BaPaMoBr9 in Pmmn by ML-r²SCAN+rVV10 -> energy of the lowest non-ferromagnetic order relative to the ferromagnetic state -3 meV per magnetic atom
Nd2NiW3O13 in I4/mmm, at T = 300 K by ML-r²SCAN+U -> phonon thermal conductivity parallel to c 2.0 W/m-K
Rb2FeF4 in I4/mmm by ML-r²SCAN+U and HSE06 -> reflectivity below the band gap 0.035
ScVO4 in I4_1/a, Ni_V defect, optimal growth conditions for forming the defect by ML-r²SCAN with HSE06 band edges (remark: further charges may be stable) -> ΔEf(q = -1) with the Fermi energy at the VBM 5.2 eV
Fe4OBr in I41md by ML-r2SCAN -> root mean square (RMS) electron velocity on the Fermi surface 1.9 ×10⁵ m/s
Zr3B2Sb in P4/nmm by ML-r2SCAN -> F_vib including zero-point energy at 1000 K -289 meV atom⁻¹
RbAtBr2 in R-3m by ML-r²SCAN+rVV10 -> energy offset between the first and second valence bands 0.01 eV
CdCu3Hg2Se3O3 in R3m by ML-r2SCAN -> density of electronic states at εF 0.32 per eV per atom
NiPtRh2 in C2/m by ML-r2SCAN -> N(EF) 1.1 per eV per atom
O20H14F2N2 in P2_1/c by ML-r²SCAN+rVV10 shifted to the HSE06 gap -> E_onset (direct absorption, α = 10/μm) 5.4 eV
Ca4SiP4 in P4_2/nmc by ML-r²SCAN shifted to the HSE06 gap -> direct optical absorption coefficient α at λ = 589 nm 4 per μm
CuZr5In4 in P4/mmm by ML-r2SCAN -> cell volume per atom 21 Å^3/atom